Estimated by a model fitted to DFT

{"formula": "beta-Ga2O3", "case": "substitutional La on the Ga sublattice paired with a Na_Ga substitution", "xc": "ML-HSE06", "remark": "shallow levels aren't counted", "(-1/-2) level measured from the valence band maximum [eV]": 1.56}
{"formula": "HfZrO4", "sg": "Pc", "case": "iron atom at an interstitial site beside yttrium on the hafnium site, an ordered alloy", "xc": "ML-estimated HSE06", "binding energy in the neutral charge state [eV]": 3.38}